ML estimates for real and hypothetical materials

Task: estimate the ML-r²SCAN+rVV10 result for the (101) surface of Ba2MnSe3 [Pnma].
Answer: ionization energy 3.7 eV

Q: What does ML-hybrid DFT (HSE06) give for Au on Li's site in Li10InGaTe6 [P-4m2] (remark: further charges may be stable)?
A: The transition level above valence band (0/-1) is 1.1 eV.